Estimates, from a fitted model

ML-estimated band gap [eV]:
Yb6BAsO12 3.91
Te0.95Br0.05 0.47
PSm(SO4)2 6.32
Eu7Sc6Sn2S20 (europium scandium tin sulfide) 1.31
Y2Hg2PdSe6 (yttrium mercury palladium selenide) 1.14
Sr1.8Ba0.2ZnWO6 3.65
NdSrNi2N3 (neodymium strontium nickel nitride) 0.60
F-43m GaAs0.17Sb0.83 0.64
In0.29Ga0.9As0.71P0.1 0.90
PbTe0.55Se0.35O0.08S0.02 0.35
ErAsO4 5.82
K4Tl9(PS3)4 2.35
Ca2(Te2O5)(TeO3) (#2) 3.97
Ce0.02Y1.98Be2GeO7 5.98
Be0.5Zn0.5Se (beryllium zinc selenide) 3.74
K0.1Rb1.9TeI6 1.39
K6Ti3Tl6Fe2Cl28 2.24
As0.98Sn0.02 0.81
KHgAsSe3 1.87
BaLi2Co2GeS6 1.93
In1.94Se3Au0.06 1.57
Ba2Cd2Pr4O10 3.82
Pr2Te2Se2O3 1.38
AsCo2Cl2O3 3.35